{"compound": "amorphous (Al0.84Sc0.16)2O3", "method": "ML-r²SCAN", "remark": "a learned potential made the glass", "predicted band gap including tail states [eV]": 4.19}
{"compound": "amorphous gallium-germanium-arsenic-tellurium-selenium (9 at.% Ga, 15 at.% Ge, 11 at.% As, 39 at.% Te and 26 at.% Se)", "method": "ML-r2SCAN+D3", "remark": "a learned potential made the glass", "predicted gap without tail states [eV]": 1.17}